Sr$_{6}$TeO$_{5}$ (No. 12), strontium-site vacancy ($\mathrm{V_{Sr}}$), at the allowed chemical potentials that minimize its formation energy | ML-r2SCAN+rVV10 with HSE06 band edges (remark: further charges may be stable) | defect formation energy with E$_{F}$ halfway between the VBM and CBM: 0.5 eV
KHF$_{2}$ (potassium bifluoride) (No. 140), cerium substitutional on potassium ($\mathrm{Ce_{K}}$), at the allowed chemical potentials that minimize its formation energy | ML-r2SCAN with HSE06 band edges (remark: further charges may be stable) | defect formation energy with E$_{F}$ halfway between the VBM and CBM: 1.5 eV
AgIn$_{5}$S$_{8}$ (No. 51), indium-site vacancy ($\mathrm{V_{In}}$), at the allowed chemical potentials that minimize its formation energy | ML-r2SCAN+rVV10 with HSE06 band edges (remark: further charges may be stable) | defect formation energy with E$_{F}$ halfway between the VBM and CBM: 1.9 eV
BeSiN$_{2}$ (beryllium silicon nitride) (No. 33), beryllium on the silicon site ($\mathrm{Be_{Si}}$), at the allowed chemical potentials that minimize its formation energy | ML-r2SCAN with HSE06 band edges (remark: further charges may be stable) | defect formation energy with E$_{F}$ halfway between the VBM and CBM: 1.3 eV
ZnGaAsS (No. 160), lithium substitutional on zinc ($\mathrm{Li_{Zn}}$), at the allowed chemical potentials that minimize its formation energy | ML-r2SCAN with HSE06 band edges (remark: further charges may be stable) | defect formation energy with E$_{F}$ halfway between the VBM and CBM: -0.1 eV
ScAl$_{3}$C$_{3}$ (No. 194), nickel substitutional on carbon ($\mathrm{Ni_{C}}$), at the allowed chemical potentials that minimize its formation energy | ML-r2SCAN with HSE06 band edges (remark: further charges may be stable) | defect formation energy with E$_{F}$ halfway between the VBM and CBM: 2.4 eV
La3Ga5O12 (Ia-3d), interstitial H | an ML model of the study of a defect (r2SCAN, against HSE06's band edges) (remark: further charges may be stable) | formation energy of the defect with the Fermi level at mid-gap, under growth conditions that favour it: 0.4 eV
MgZnO$_{2}$ (No. 156), silicon substitutional on magnesium ($\mathrm{Si_{Mg}}$), at the allowed chemical potentials that minimize its formation energy | ML-r2SCAN with HSE06 band edges (remark: further charges may be stable) | defect formation energy with E$_{F}$ halfway between the VBM and CBM: -0.7 eV
LiMgZnSnTe$_{4}$ (No. 82), interstitial hydrogen atom ($\mathrm{H_{i}}$), at the allowed chemical potentials that minimize its formation energy | ML-r2SCAN+rVV10 with HSE06 band edges (remark: further charges may be stable) | defect formation energy with E$_{F}$ halfway between the VBM and CBM: 1.4 eV
SrSiO3 (Pm-3m), In on Si's site | an ML model of the study of a defect (r2SCAN, against HSE06's band edges, with one trapped carrier's self-interaction removed) (remark: further charges may be stable) | formation energy of the defect with the Fermi level at mid-gap, under growth conditions that favour it: -0.8 eV
Mo$_{2}$Se$_{3}$S (No. 156), sulfur on the molybdenum site ($\mathrm{S_{Mo}}$), at the allowed chemical potentials that minimize its formation energy | ML-r2SCAN+rVV10 with HSE06 band edges (remark: further charges may be stable) | defect formation energy with E$_{F}$ halfway between the VBM and CBM: 3.8 eV
LiNbO$_{3}$ (lithium niobate) (No. 161), ruthenium substitutional on niobium ($\mathrm{Ru_{Nb}}$), at the allowed chemical potentials that minimize its formation energy | ML-r2SCAN with HSE06 band edges (remark: further charges may be stable) | defect formation energy with E$_{F}$ halfway between the VBM and CBM: 0.3 eV
Zn$_{3}$CdBi$_{2}$Sb$_{6}$ (No. 14), zinc-site vacancy ($\mathrm{V_{Zn}}$), at the allowed chemical potentials that minimize its formation energy | ML-r2SCAN+rVV10 with HSE06 band edges (remark: further charges may be stable) | defect formation energy with E$_{F}$ halfway between the VBM and CBM: 0.7 eV
BaGeO$_{3}$ (barium germanate) (No. 148), interstitial hydrogen atom ($\mathrm{H_{i}}$) | an ML model of the study of a defect (r2SCAN, against HSE06's band edges) (remark: further charges may be stable) | formation energy of the defect with the Fermi level at mid-gap, under growth conditions that favour it: 0.5 eV
Er$_{2}$CdS$_{4}$ spinel, erbium self-interstitial ($\mathrm{Er_{i}}$), at the allowed chemical potentials that minimize its formation energy | ML-r2SCAN with HSE06 band edges (remark: further charges may be stable) | defect formation energy with E$_{F}$ halfway between the VBM and CBM: -0.2 eV
Sr$_{2}$MgZrS$_{5}$ (No. 36), interstitial hydrogen atom ($\mathrm{H_{i}}$) | an ML model of the study of a defect (r2SCAN, against HSE06's band edges) (remark: further charges may be stable) | formation energy of the defect with the Fermi level at mid-gap, under growth conditions that favour it: 0.6 eV
Li$_{4}$Ta$_{3}$NbO$_{12}$ (No. 146), titanium substitutional on niobium ($\mathrm{Ti_{Nb}}$) | an ML model of the study of a defect (r2SCAN, against HSE06's band edges) (remark: further charges may be stable) | formation energy of the defect with the Fermi level at mid-gap, under growth conditions that favour it: -0.3 eV
CuP$_{15}$ (No. 2), oxygen substitutional on phosphorus ($\mathrm{O_{P}}$), at the allowed chemical potentials that minimize its formation energy | ML-r2SCAN+rVV10 with HSE06 band edges (remark: further charges may be stable) | defect formation energy with E$_{F}$ halfway between the VBM and CBM: 1.8 eV
PbNb8O14 (Pbam), interstitial Ca | an ML model of the study of a defect (r2SCAN, against HSE06's band edges) (remark: further charges may be stable) | formation energy of the defect with the Fermi level at mid-gap, under growth conditions that favour it: 2.4 eV
SnF4 (I4/mmm), Nd on Sn's site, in the growth that favours it most | ML-r2SCAN+rVV10 with HSE06 band edges (remark: further charges may be stable) | defect formation energy with E$_{F}$ halfway between the VBM and CBM: 2.6 eV
W$_{2}$O$_{3}$(PO$_{4}$)$_{2}$ (No. 62), nitrogen substitutional on oxygen ($\mathrm{N_{O}}$), at the allowed chemical potentials that minimize its formation energy | ML-r2SCAN with HSE06 band edges (remark: further charges may be stable) | defect formation energy with E$_{F}$ halfway between the VBM and CBM: 3.6 eV
Ag$_{2}$Ga$_{2}$Te$_{3}$S (No. 5), antimony substitutional on sulfur ($\mathrm{Sb_{S}}$) | an ML model of the study of a defect (r2SCAN+rVV10, against HSE06's band edges) (remark: further charges may be stable) | formation energy of the defect with the Fermi level at mid-gap, under growth conditions that favour it: 0.9 eV
ZrF$_{4}$ (zirconium tetrafluoride) (No. 14), interstitial lithium atom ($\mathrm{Li_{i}}$), at the allowed chemical potentials that minimize its formation energy | ML-r2SCAN with HSE06 band edges (remark: further charges may be stable) | defect formation energy with E$_{F}$ halfway between the VBM and CBM: -2.3 eV
Ba4V2O9 (P63/m), Ba vacancy, in the growth that favours it most | ML-r2SCAN with HSE06 band edges (remark: further charges may be stable) | defect formation energy with E$_{F}$ halfway between the VBM and CBM: 1.2 eV
CsBF4 (Pnma), Ba on Cs's site, in the growth that favours it most | ML-r2SCAN with HSE06 band edges (remark: further charges may be stable) | defect formation energy with E$_{F}$ halfway between the VBM and CBM: -0.8 eV
Nb$_{2}$Se$_{9}$ (No. 2), silicon substitutional on selenium ($\mathrm{Si_{Se}}$), at the allowed chemical potentials that minimize its formation energy | ML-r2SCAN+rVV10 with HSE06 band edges (remark: further charges may be stable) | defect formation energy with E$_{F}$ halfway between the VBM and CBM: 2.2 eV
Zn$_{2}$SnO$_{4}$ (zinc orthostannate) (No. 74), interstitial nitrogen atom ($\mathrm{N_{i}}$) | an ML model of the study of a defect (r2SCAN, against HSE06's band edges) (remark: further charges may be stable) | formation energy of the defect with the Fermi level at mid-gap, under growth conditions that favour it: 5.0 eV
Ag$_{2}$MgHfO$_{4}$ (No. 10), chlorine substitutional on oxygen ($\mathrm{Cl_{O}}$) | an ML model of the study of a defect (r2SCAN, against HSE06's band edges) (remark: further charges may be stable) | formation energy of the defect with the Fermi level at mid-gap, under growth conditions that favour it: 2.4 eV
HgAl$_{4}$P$_{4}$Se (No. 160), lithium substitutional on mercury ($\mathrm{Li_{Hg}}$), at the allowed chemical potentials that minimize its formation energy | ML-r2SCAN with HSE06 band edges (remark: further charges may be stable) | defect formation energy with E$_{F}$ halfway between the VBM and CBM: 0.3 eV
MgGeO$_{3}$ (magnesium metagermanate) (No. 63), interstitial hydrogen atom ($\mathrm{H_{i}}$) | an ML model of the study of a defect (r2SCAN, against HSE06's band edges) (remark: further charges may be stable) | formation energy of the defect with the Fermi level at mid-gap, under growth conditions that favour it: 0.6 eV
RbMgF$_{3}$ (rubidium magnesium fluoride) (No. 194), aluminum substitutional on magnesium ($\mathrm{Al_{Mg}}$), at the allowed chemical potentials that minimize its formation energy | ML-r2SCAN with HSE06 band edges (remark: further charges may be stable) | defect formation energy with E$_{F}$ halfway between the VBM and CBM: -1.6 eV
Mg$_{2}$Cd$_{3}$O$_{8}$ (No. 12), cobalt substitutional on cadmium ($\mathrm{Co_{Cd}}$) | an ML model of the study of a defect (r2SCAN, against HSE06's band edges) (remark: further charges may be stable) | formation energy of the defect with the Fermi level at mid-gap, under growth conditions that favour it: 0.3 eV